* InxGa1−xAs (x = 0.4375)–Al0.25Ga0.75As0.1875P0.5625Sb0.25 heterointerface on a (001) In0.9125Al0.0875As substrate: ML-HSE06 + spin-orbit coupling (remark: this method failed a lab check) valence band lineup (In0.4375Ga0.5625As measured from Al0.25Ga0.75As0.1875P0.5625Sb0.25) -0.1 eV
* In0.625Ga0.375Sb/InP on InP(110): ML-HSE06 + spin-orbit coupling (remark: this method failed a lab check) valence band lineup (In0.625Ga0.375Sb measured from InP) 1.5 eV
* HgxCd1−xTe (x = 0.5625)–MgSe1−xTex (x = 0.6875) heterointerface on a (001) CdTe substrate: ML-HSE06 + spin-orbit coupling (remark: this method failed a lab check) valence band lineup (Hg0.5625Cd0.4375Te measured from MgSe0.3125Te0.6875) 0.9 eV
* ZnS1−xSex (x = 0.875)–ZnSe heterointerface on a (001) ZnSe0.875Te0.125 substrate: ML-HSE06 + spin-orbit coupling (remark: this method failed a lab check) valence band lineup (ZnS0.125Se0.875 measured from ZnSe) 0.0 eV
* Ge0.96875Sn0.03125/ZnS0.5Se0.25Te0.25 on Ge0.875Sn0.125(001): ML-HSE06 + spin-orbit coupling (remark: this method failed a lab check) valence band lineup (Ge0.96875Sn0.03125 measured from ZnS0.5Se0.25Te0.25) 1.2 eV
* AlSb–Al0.875Ga0.125As0.375Sb0.625 heterointerface on a (001) InP substrate: ML-HSE06 + spin-orbit coupling (remark: this method failed a lab check) valence band lineup (AlSb measured from Al0.875Ga0.125As0.375Sb0.625) 0.3 eV
* InP1−xSbx (x = 0.125)–In0.1875Al0.8125As0.75Sb0.25 heterointerface on a (001) InP substrate: ML-HSE06 + spin-orbit coupling (remark: this method failed a lab check) valence band lineup (InP0.875Sb0.125 measured from In0.1875Al0.8125As0.75Sb0.25) 0.0 eV
* InxGa1−xP (x = 0.125)–AlP heterointerface on a (001) In0.5Al0.5As substrate: ML-HSE06 + spin-orbit coupling (remark: this method failed a lab check) valence band lineup (In0.125Ga0.875P measured from AlP) 0.5 eV
* In0.5625Al0.25Ga0.1875As–GaAs1−xPx (x = 0.25) heterointerface on a (001) In0.25Al0.75As substrate: ML-HSE06 + spin-orbit coupling (remark: this method failed a lab check) valence band lineup (In0.5625Al0.25Ga0.1875As measured from GaAs0.75P0.25) -0.1 eV
* AlAs0.875P0.125/AlAs0.5P0.5 on Ge0.90625Sn0.09375(110): ML-HSE06 + spin-orbit coupling (remark: this method failed a lab check) valence band lineup (AlAs0.875P0.125 measured from AlAs0.5P0.5) 0.1 eV
* MgS1−xTex (x = 0.6875)–Zn0.25Mg0.75Se0.75Te0.25 heterointerface on a (001) Zn0.25Cd0.75Se substrate: ML-HSE06 + spin-orbit coupling (remark: this method failed a lab check) valence band lineup (MgS0.3125Te0.6875 measured from Zn0.25Mg0.75Se0.75Te0.25) 0.4 eV
* InAs1−xPx (x = 0.5625)–InxAl1−xP (x = 0.875) heterointerface on a (001) In0.5625Al0.4375As substrate: ML-HSE06 + spin-orbit coupling (remark: this method failed a lab check) valence band lineup (InAs0.4375P0.5625 measured from In0.875Al0.125P) 0.3 eV
* In0.9375Al0.0625As0.5625P0.4375–GaAs0.8125P0.0625Sb0.125 heterointerface on a (110) GaAs substrate: ML-HSE06 + spin-orbit coupling (remark: this method failed a lab check) valence band lineup (In0.9375Al0.0625As0.5625P0.4375 measured from GaAs0.8125P0.0625Sb0.125) -0.1 eV
* Si0.65625Ge0.34375/Si0.34375Ge0.65625 on Si0.75Ge0.25(001): ML-HSE06 + spin-orbit coupling (remark: this method failed a lab check) valence band lineup (Si0.65625Ge0.34375 measured from Si0.34375Ge0.65625) -0.3 eV
* In0.6875Al0.3125As0.125Sb0.875–In0.5625Ga0.4375As0.5625Sb0.4375 heterointerface on a (001) In0.5625Ga0.4375Sb substrate: ML-HSE06 + spin-orbit coupling (remark: this method failed a lab check) valence band lineup (In0.6875Al0.3125As0.125Sb0.875 measured from In0.5625Ga0.4375As0.5625Sb0.4375) -0.1 eV
* InxAl1−xAs (x = 0.1875)–Si1−xGex (x = 0.75) heterointerface on a (001) Si0.6875Ge0.3125 substrate: ML-HSE06 + spin-orbit coupling (remark: this method failed a lab check) valence band lineup (In0.1875Al0.8125As measured from Si0.25Ge0.75) -0.7 eV